According to ML-DFT (r2SCAN), FeIn2Sn4 (#12) has an absorption cross section per unit volume of a small sphere in water from 700 to 1350 nm of 2.65 μm²/μm³.
At the ML-DFT (r2SCAN) level, CaNiSn3 (#10) shows an imaginary part of the relative permittivity at 633 nm of 20.8.
According to ML-DFT (r2SCAN), Rh2VO (#63) has a slope of ln(magnetic moment) vs. ln(volume) of 3.68.
According to ML-r2SCAN+rVV10, MnTi3Te6 (#148) has a visible light transmittance of a 10 nm film of 40.6 %.
At the ML-DFT (r2SCAN) level, Ni3Ba (#62) shows an interband imaginary permittivity ε″ at 1.5 eV of 20.4.
According to ML-DFT (r2SCAN), Hf2MgTi2SiPd2 (P-42m) has a density of 8.68 g/cm³.
According to ML-DFT (r2SCAN), TaFeYNi (#47) has an unscreened plasma energy (minimum over polarisation directions) of 3.10 eV.
According to ML-DFT (r2SCAN), Y2Mg15Pd15 (#64) has a reflectivity at 450 nm of 53.9 %.
At the ML-r2SCAN+U level, Rb2U3WO12 (#12) shows a valence-band density-of-states effective mass of 24.9 m_0.
At the ML-DFT (r2SCAN) level, the (10-17) surface of AgZn2Al (R-3m) shows a directionally averaged tensile surface stress of 1.83 N/m.
According to ML-DFT (r2SCAN), La2Rh5Pd2Sb (#127) has a maximum plasma frequency of 3.54 eV.
According to ML-r2SCAN with HSE06 band edges, Mg2Er deposited on Ge (111) (remark: this method failed a lab check; 4f levels left out) has a hole barrier height of 0.26 eV.